# Approximate values from a learned model for possibly hypothetical materials (not calculations)

Compound & Symmetry & System & Method & Median mean free path of heat carriers [nm] \\
\hline
orthorhombic SrLaO$_2$Br & Cmcm & T = 300 K & ML-r²SCAN & 9.0 \\